Estimates, from a fitted model

For each compound: ML-estimated band gap E_g [eV]; ML-estimated static permittivity; ML-estimated bulk modulus B [GPa]
AuCs₅O₂Br₂ = 2.58 7.6 19
Sr₀.₀₅LiY₀.₉₅SiO₄ = 7.23 10 120
SrCr5Se8 = 0.81 16 62
Bi3BV0.04Te0.96O9 = 2.76 28 71
InSn2Bi3Te8 = 0.28 140 34
V₀.₅₄Ti₀.₄₆O₂ (vanadium titanium oxide) = 1.13 27 140
SrNd₂Ti₂.₅₅Er₀.₄₅O₁₀ (space group C222) = 3.63 49 160
HfS₁.₃Se₀.₇ = 1.64 27 38
Cs₂PtAg₂Se₄ (cesium platinum silver selenide) (space group P4₂/mcm) = 1.55 9 20
Y₃CuGeSe₇ = 1.87 15 61
MnCd₄Te₄.₉₅Se₀.₀₅ = 1.79 10 39
Br₃I₁₂Rb₇Te₂ = 1.70 7.8 11
YbTe₂O₆ (space group P6̄2m) = 2.96 15 61
Cs₃Ta₁.₉Nb₀.₁AsS₁₁ (space group P2₁/c) = 2.05 9 17
Rb₃B₆BrO₁₀ = 6.43 5.8 55
Zn₀.₆₅Ga₀.₈Sb₀.₃₅Te₀.₂ = 0.79 18 51